Calculated results with some random noise added

3C-silicon carbide in F-43m, H-B pair (H_i–B_C)
functional: approximate HSE06
E_c − ε(+/0): 2.43 eV